ML-r2SCAN+rVV10 predicts that Re(0001) bonded to BaWO₄(101) (remark: this method failed a lab check) has a work of separation of 0.61 J/m².

ML-r2SCAN+rVV10 predicts that V(110) bonded to NbB(111) (remark: this method failed a lab check) has a work of separation of 5.07 J/m².

ML-r2SCAN+rVV10 predicts that Li(110) on ZrO2(111) (baddeleyite structure) (remark: this method failed a lab check) has a work of separation of 1.20 J/m².

ML-r2SCAN+rVV10 predicts that Fe(110) bonded to CaO(110) (remark: this method failed a lab check) has a work of separation of 1.92 J/m².

ML-r2SCAN+rVV10 gives Mo(110) on AlN(10−10) (wurtzite structure) (remark: this method failed a lab check) a work of separation of 2.98 J/m².

ML-r2SCAN+rVV10 predicts that Cd(0001) on LaB6(111) (calcium hexaboride structure) (remark: this method failed a lab check) has a work of separation of 0.88 J/m².

ML-r2SCAN+rVV10 gives Li(110) bonded to K-terminated KMgF₃(001) (remark: this method failed a lab check) a work of separation of 0.29 J/m².

ML-r2SCAN+rVV10 gives Zn(0001) bonded to Si₂N₂O(010) (remark: this method failed a lab check) a work of separation of 1.14 J/m².